Properties predicted by machine learning for known or invented materials

Ba<sub>2</sub>O<sub>10</sub>Ta<sub>2</sub>Te (space group Pbca), Ba vacancy (V<sub>Ba</sub>) diffusion, ion charge: 2, path: the easiest / ML-HSE06 on a learned potential's paths / migration barrier: 1.4 eV
IrNiS<sub>6</sub>Sr (space group P312), (2-1-12) surface / ML-r2SCAN+U / ionisation energy: 5.3 eV
AlInP<sub>2</sub> (space group P-4m2), (100) surface / ML-r2SCAN+rVV10 / surface formation energy: 1.0 J m⁻²
magnesium(0001)/corundum-structured alumina(01−12) interface / ML-r2SCAN+rVV10 with HSE06 band edges / n-type SBH: 3.2 eV
Li2PdAu (space group F-43m), (110) surface / ML-PBEsol / surface formation energy: 1.0 J m⁻²
Rb8BaCa3Ce4S16 (space group P1) / ML-HSE06, on the structure from r2SCAN / optical dielectric constant ε<sub>∞</sub> calculated with HSE06: 4.4
Ni<sub>3</sub>VZn<sub>2</sub> (space group P4/mmm) / ML-r2SCAN / bulk elastic modulus: 178 GPa
Ag<sub>3</sub>Pd<sub>9</sub>Zn<sub>4</sub> (space group P-6m2) / ML-r2SCAN / electron-phonon resistivity at 300 K: 6 μΩ·cm
Mo, isolated Al solute atom / ML-r2SCAN / solution energy relative to the elemental solute: -0.7 eV
Cu7Au (space group Fm-3m) / ML-r2SCAN+rVV10 / formation energy per atom: 0.0 eV atom⁻¹
Ga<sub>6</sub>Si<sub>5</sub> (space group Pmm2) / ML-r2SCAN / formation energy per atom: 0.0 eV atom⁻¹
CaO<sub>6</sub>Sb<sub>2</sub>Sn (space group R-3) / ML-GW (G0W0@r2SCAN) / predicted band gap E<sub>g</sub>: 4.7 eV